Machine-learning estimates, not calculations

Task: estimate the surrogate r2SCAN+rVV10 result for XeF$_{3}$(11$\bar{1}$) grown on FeAs$_{2}$(101).
Answer: interfacial work of separation 2.71 J/m^2

Q: What does surrogate r2SCAN+rVV10 give for YPt$_{3}$(111) grown on In(101)?
A: The interfacial work of separation is 2.47 J/m^2.